Machine-learning estimates, not calculations

ML-r2SCAN+rVV10 run on CsCl-type TbZn (100) with a tetragonal WSi₂ (001) overlayer finished: work of separation = 3.47 J/m2
ML-r2SCAN+rVV10 run on Immm V3B4(001) on Pmmn Ag3Sn(001) finished: work of separation = 3 J/m2
ML-r2SCAN+rVV10 run on antifluorite K₂Te (111) with a fcc Al (100) overlayer (remark: this method failed a lab check: work of separation) finished: work of separation = 0.27 J/m2
ML-r2SCAN+rVV10 run on tetragonal W₅Si₃ (110) with a TiSi₂ (010) [Cmcm] overlayer finished: work of separation = 4.05 J/m2
ML-r2SCAN+rVV10 run on tetragonal HfO₂ (001) with a cubic V₃Sb (100) overlayer (remark: this method failed a lab check: work of separation) finished: work of separation = 2.11 J/m2
ML-r2SCAN+rVV10 run on Pnma PtGe(011) on Fm-3m Co2MnAl(111) finished: work of separation = 3.27 J/m2
ML-r2SCAN+rVV10 run on triclinic Bi₄O₇ (010) with a trigonal NiTe₂ (0001) overlayer (remark: this method failed a lab check: work of separation) finished: work of separation = 0.28 J/m2
ML-r2SCAN+rVV10 run on tetragonal CdSnAs₂ (110) with a fcc Au (100) overlayer (remark: this method failed a lab check: work of separation) finished: work of separation = 1.53 J/m2
ML-r2SCAN+rVV10 run on tetragonal BaMoO₄ (101) with a stannite Cu₂CdGeTe₄ (110) overlayer finished: work of separation = 0.36 J/m2
ML-r2SCAN+rVV10 run on rhombohedral TlSbTe₂ (10-14) with a CrB-type NiB (010) overlayer (remark: this method failed a lab check: work of separation) finished: work of separation = 1.11 J/m2
ML-r2SCAN+rVV10 run on CrB-type NiB (010) with an orthorhombic CrB (010) overlayer finished: work of separation = 5.81 J/m2
ML-r2SCAN+rVV10 run on Fm-3m Ni(100) on Pm-3m FeNi3(111) finished: work of separation = 4.28 J/m2
ML-r2SCAN+rVV10 run on triclinic Ca₂V₂O₇ (001) with a β-NaN₃ (11-20) overlayer finished: work of separation = 0.52 J/m2
ML-r2SCAN+rVV10 run on hexagonal BaAgSb (0001) with a rhombohedral Ba₃As₂O₈ (0001) overlayer finished: work of separation = 0.71 J/m2
ML-r2SCAN+rVV10 run on P3121 IrGe4(10-11) on P42/mnm SnO2(100) (remark: this method failed a lab check: work of separation) finished: work of separation = 1.25 J/m2
ML-r2SCAN+rVV10 run on orthorhombic YGe₃ (010) with an orthorhombic CoB (210) overlayer finished: work of separation = 3.33 J/m2
ML-r2SCAN+rVV10 run on trigonal CaCd₂P₂ (10-11) with a bcc Mo (100) overlayer (remark: this method failed a lab check: work of separation) finished: work of separation = 2.66 J/m2
ML-r2SCAN+rVV10 run on P4/mmm FePt(101) on Pnma NiGe(011) finished: work of separation = 2.49 J/m2
ML-r2SCAN+rVV10 run on B₂₇-TiB (101) with a cubic PrB₆ (111) overlayer finished: work of separation = 3.19 J/m2
ML-r2SCAN+rVV10 run on antifluorite Na₂Te (110) with a fcc Au (111) overlayer (remark: this method failed a lab check: work of separation) finished: work of separation = 0.89 J/m2
ML-r2SCAN+rVV10 run on orthorhombic P₂O₅ (100) with a hexagonal LiPd (10-11) overlayer (remark: this method failed a lab check: work of separation) finished: work of separation = 0.84 J/m2
ML-r2SCAN+rVV10 run on rhombohedral LaCuO₃ (11-20) with an orthorhombic NbB (010) overlayer finished: work of separation = 5.36 J/m2
ML-r2SCAN+rVV10 run on cubic AlAs (110) with a cubic LaRu₂ (110) overlayer (remark: this method failed a lab check: work of separation) finished: work of separation = 2.19 J/m2
ML-r2SCAN+rVV10 run on TiN (001)/MgWO₄ (−111) (remark: this method failed a lab check: a work of adhesion's change between two substrates) finished: work of separation = 1.06 J/m2
ML-r2SCAN+rVV10 run on P213 PdGa(100) on Fm-3m NaCl(100) (remark: this method failed a lab check: work of separation) finished: work of separation = 0.37 J/m2
ML-r2SCAN+rVV10 run on hcp Tl (10-10) with a tetragonal NbP (103) overlayer finished: work of separation = 1.17 J/m2
ML-r2SCAN+rVV10 run on cubic ScNiBi (110) with a hcp Os (10-11) overlayer (remark: this method failed a lab check: work of separation) finished: work of separation = 3.41 J/m2
ML-r2SCAN+rVV10 run on β-Zr₂N₂S (0001) with a WC-type MoP (10-11) overlayer (remark: this method failed a lab check: work of separation) finished: work of separation = 2.46 J/m2
ML-r2SCAN+rVV10 run on Pm-3n Nb3Au(100) on P-6m2 MoP(10-11) finished: work of separation = 3.81 J/m2
ML-r2SCAN+rVV10 run on rhombohedral AlF₃ (10-14) with a hexagonal Nb₃S₄ (10-10) overlayer (remark: this method failed a lab check: work of separation) finished: work of separation = 1.01 J/m2
ML-r2SCAN+rVV10 run on P-421c Pd4S(110) on Fm-3m SrO(100) (remark: this method failed a lab check: work of separation) finished: work of separation = 1.48 J/m2
ML-r2SCAN+rVV10 run on Pbam Ru5Si3(110) on I4/mmm Y2BiO2(001) finished: work of separation = 3.21 J/m2